Estimates, from a fitted model

Columns: ML-estimated bulk modulus [GPa]; ML-estimated thermal conductivity [W/(cm K)]
Ba2LaH7: 36, 0.026
Ni7HgO12: 160, 0.058
NaLi0.96Rb0.04Te: 24, 0.016
NaCu2O4: 63, 0.047
Nd4Sr3O10: 110, 0.018
Pt2Se5: 59, 0.025
In6O: 40, 0.08
Al3Se4: 37, 0.020
Ba2CeCu2S2O10: 67, 0.016
Ce2Co17N3: 180, 0.09
Sr12InH4N18: 58, 0.020
Au0.26Pt0.74Te2: 61, 0.023
Ga2O: 64, 0.18
In2Ni2Te3S2: 41, 0.017
Sr2Os2O7: 150, 0.034
Ba2TaRhS6: 62, 0.009
BaAlO3: 100, 0.041
Y2H6Os: 90, 0.053
Pt(CN)2: 27, 0.070
Nb0.54Mo0.46B2: 290, 0.67
GaP2O4: 34, 0.041
Ge0.13S0.2Pb0.87H0.8: 25, 0.040
NaGdCr4O8: 180, 0.040
HgTe2: 30, 0.009